Surrogate-model predictions

ML-predicted r2SCAN+rVV10 gives the Pm-3m TmMg(110)/I4$_{1}$/a BaMoO$_{4}$(101) interface (remark: this method failed a lab check: work of separation) a work of separation W$_{sep}$ of 1.2 J/m².

ML-predicted r2SCAN+rVV10 predicts that the Pm-3n V$_{3}$Si(100)/Pmn2$_{1}$ Te$_{2}$SO$_{7}$(110) interface (remark: this method failed a lab check: work of separation) has a work of separation W$_{sep}$ of 2.4 J/m².

ML-predicted r2SCAN+rVV10 gives the Fm-3m Cu(100)/Pm-3m HoHg(100) interface a work of separation W$_{sep}$ of 3 J/m².

ML-predicted r2SCAN+rVV10 predicts that the Pm-3m YbHg(100)/P6/mmm VB$_{2}$(10-12) interface has a work of separation W$_{sep}$ of 2.7 J/m².

ML-predicted r2SCAN+rVV10 predicts that I4/mmm WSi2(001) on Im-3m Mo(110) has a work of separation W$_{sep}$ of 4.8 J/m².

ML-predicted r2SCAN+rVV10 predicts that the P2$_{1}$/c As$_{2}$S$_{3}$(010)/Fm-3m RbI(110) interface has a work of separation W$_{sep}$ of 0.2 J/m².

ML-predicted r2SCAN+rVV10 gives the Pm-3m ScAl$_{3}$(111)/P-3m1 MgI$_{2}$(0001) interface (remark: this method failed a lab check: work of separation) a work of separation W$_{sep}$ of 0.3 J/m².

ML-predicted r2SCAN+rVV10 predicts that the Pm-3m ScRh$_{3}$(100)/Fm-3m Au(100) interface has a work of separation W$_{sep}$ of 3.5 J/m².

ML-predicted r2SCAN+rVV10 gives R-3m Y2C(0001) on P-62m Pd2Si(0001) a work of separation W$_{sep}$ of 3.6 J/m².

ML-predicted r2SCAN+rVV10 predicts that the Fm-3m Al(100)/R-3c InF$_{3}$(11-20) interface (remark: this method failed a lab check: work of separation) has a work of separation W$_{sep}$ of 1.5 J/m².

ML-predicted r2SCAN+rVV10 gives the Fm-3m ErAs(100)/R-3m CdCN$_{2}$(11-20) interface (remark: this method failed a lab check: work of separation) a work of separation W$_{sep}$ of 0.9 J/m².

ML-predicted r2SCAN+rVV10 gives the P6$_{3}$/mmc Cd(0001)/I4/mmm Pt$_{2}$Si(101) interface a work of separation W$_{sep}$ of 2.1 J/m².

ML-predicted r2SCAN+rVV10 predicts that the P-6m2 TaN(10-10)/P4/mbm Nb$_{3}$B$_{2}$(111) interface has a work of separation W$_{sep}$ of 3.3 J/m².

ML-predicted r2SCAN+rVV10 predicts that the Fd-3m Si(110)/Pna2$_{1}$ LiB$_{3}$O$_{5}$(100) interface has a work of separation W$_{sep}$ of 1.5 J/m².

ML-predicted r2SCAN+rVV10 gives the Pm-3m CoAl(111)/P6$_{3}$/mmc WSe$_{2}$(0001) interface (remark: this method failed a lab check: work of separation) a work of separation W$_{sep}$ of 1.2 J/m².

ML-predicted r2SCAN+rVV10 gives the P-3m1 ZrTe$_{2}$(0001)/P4$_{2}$/ncm AuBr(001) interface (remark: this method failed a lab check: work of separation) a work of separation W$_{sep}$ of 0.2 J/m².